None of the values below was calculated or measured; each is a machine-learned estimate of what the named method would yield. Some random noise has been added.

We report the ML-DFT (r2SCAN) interfacial work of separation for TiN(001) bonded to Ta2C(01-11) with C at 6.7 atoms per nm² in between (remark: not checked against measurements) as 1.0 J m-2.
Estimated relaxed film-substrate work of separation for the Ni(111)-on-rock salt-structured TaN(001) interface carrying Cl at an areal density of 13.5 nm^-2 (remark: this method has passed no lab check, and failed one on pairs that react) (ML-r2SCAN+rVV10): 2.1 J m-2.
Modelling Ir(111)/ZnO(10-10) with 4.0 B atoms per square nanometre between film and substrate (remark: not checked against measurements) with ML-DFT (r2SCAN), one finds that the interfacial work of separation (both surfaces relaxed, impurity retained by the one that binds it more strongly) is about 2.3 J m-2.
Turning to the Ru(0001)/IrSi(011) interface with N at 7.7 atoms per nm² (remark: this method has passed no lab check, and failed one on pairs that react), the ML-r2SCAN+rVV10 impurity-modified work of separation amounts to 2.3 J m-2.
Entry for NiAl(110) bonded to Y-terminated YB2(11-21) with 9.7 H atoms per square nanometre in between (remark: not checked against measurements): ML-DFT (r2SCAN) relaxed work of adhesion = about 0.93 J m-2.
When a layer of Rh(111) on a substrate of α-cristobalite-structured SiO2(101) with 2.4 atoms/nm² of F sandwiched between them (remark: this method failed a lab check: a work of adhesion's change between two substrates) is treated with ML-r2SCAN+rVV10, the work of adhesion (energy per area to part the interface into relaxed surfaces, leaving the impurity where the energy is lower) is about 0.6 J m-2.
The entry for Sb(0001)/NiSi(111) with H at 10.6 atoms per nm² between film and substrate (remark: not checked against measurements) records the ML-DFT (r2SCAN) relaxed interfacial work of separation as about 0.2 J m-2.
For the work of separation for Ir(001) in contact with IrO2(101) across an interface containing 8.8e14 C atoms per square centimetre (remark: this method has passed no lab check, and failed one on pairs that react), the ML-r2SCAN+rVV10 value is 2.7 J m-2.
As for Au(111) bonded to K-terminated KMgF3(001) with 6.4 atoms of B per square nanometre in between (remark: this method failed a lab check: a work of adhesion's change between two substrates), the relaxed work of separation (impurity left on the energetically preferred surface) with ML-r2SCAN+rVV10 comes out at 0.4 J m-2.
Our ML-DFT (r2SCAN) estimate of the relaxed work of separation (cost per unit area of detaching the film, with the impurity on the more favourable face) for the Cd(0001)/zinc blende-structured SiC(110) boundary decorated with S at 13.1 atoms per nm² (remark: not checked against measurements) is 0.9 J m-2.
For the separation energy per unit area (after relaxation, impurity kept on the side that minimizes the energy) of the CoAl(110)/MoB2(01-12) interface with 0.50 ML of O (remark: not checked against measurements), ML-DFT (r2SCAN) yields about 1.2 J m-2.
Checked the ML-r2SCAN+rVV10 work of separation (relaxed, with the impurity staying on whichever surface gives the lower energy) for a layer of Ta(110) on a substrate of polar orthorhombic hafnia-structured HfO2(110) with S impurities at 1.2e15 cm⁻² sandwiched between them (remark: this method failed a lab check: a work of adhesion's change between two substrates) and got 0.5 J m-2.
The ML-DFT (r2SCAN) prediction for the impurity-modified work of separation of TiSi(001) covered first with B at 1.56 monolayer coverage and then with Ga(010) (remark: not checked against measurements) is 1.4 J m-2.
If ML-r2SCAN+rVV10 is used for a film of TiAl(101) on Al-terminated Ti2AlN(0001) with 2.8 F atoms per square nanometre at the interface (remark: this method has passed no lab check, and failed one on pairs that react), the resulting separation energy per unit area (after relaxation, impurity kept on the side that minimizes the energy) is 2.2 J m-2.
What does ML-r2SCAN+rVV10 give for the work of separation (relaxed separated slabs minus the joined interface, per unit area, with the impurity on its preferred side) of the Pt(111)/CaF2(111) boundary decorated with 12.4 N atoms per square nanometre (remark: this method failed a lab check: a work of adhesion's change between two substrates)? 0.4 J m-2.
For a system consisting of the interface between Au(001) and NaCl(001) containing 1 ML of O (remark: not checked against measurements), the ML-DFT (r2SCAN) relaxed separation energy per unit area is 0.03 J m-2.
According to ML-DFT (r2SCAN), the work of separation (relaxed separated slabs minus the joined interface, per unit area, with the impurity on its preferred side) for the Zn(0001)/NbB(111) stack with Ti at a dose of 8.5e14 cm^-2 between the layers (remark: not checked against measurements) equals 2.97 J m-2.
